Rough figures, taken from calculations and perturbed at random

compound  case  functional  thermodynamic +1/0 level above the valence band [eV]
wurtzite AlN  nearest-neighbour pair of the H_i defect and the Al monovacancy  approximate HSE06  1.13